According to ML-DFT-HSE06, NiS4Ti2 [No. 8] has a predicted energy gap of 0.4 eV.
According to ML-DFT-HSE06, MgO6Sm2Zr [No. 148] (remark: 4f levels left out) has a predicted energy gap of 6.1 eV.
At the ML-DFT-HSE06 level, AlGaO4Pb [No. 11] shows a predicted energy gap of 4.0 eV.
At the ML-DFT-HSE06 level, Li2Tl2SeS3 [C2] shows a predicted energy gap of 2.0 eV.